Learned estimates of DFT results for materials that may not exist.

| Crystal | Space group | Case | Functional | Remark | Result |
|---|---|---|---|---|---|
| BaMnBiF | #129 | - | ML-r²SCAN | - | heat of formation -1.98 eV atom⁻¹ |
| Zr3Zn3Cd2Co2Ge5 | I4/mmm | (211) surface | ML-r2SCAN+rVV10 | - | surface energy γ 1.41 J m-2 |
| bilayer MnI2 | - | - | ML-r2SCAN+rVV10 | this method failed a lab check | W_sep 0.198 J m-2 |
| CdTe(111)B/MgB9N(0001) heterostructure | - | - | ML-r2SCAN+rVV10 with HSE06 band edges | - | valence band offset (CdTe relative to MgB9N) -0.08 eV |
| Al3Ni5Ir12Ru6Rh10 | #71 | (112) surface plane | ML-r²SCAN | - | surface energy γ 2.48 J m-2 |
| amorphous As47Se33Te20 | - | - | ML-r²SCAN | a learned potential made the glass | ε(0) 15.6 |
| TiAlCo2Ni15Ge2 | #187 | - | ML-r²SCAN | - | predicted band-gap energy 0.00 eV |
| ScCrS3 | #62 | (001) surface plane, from the bulk band edges | ML-HSE06 | - | ionization potential 6.50 eV |